Al2GaGdO6 (001) surface (P21/m) by ML-r2SCAN → ΔE_CO* (r2SCAN) -0.58 eV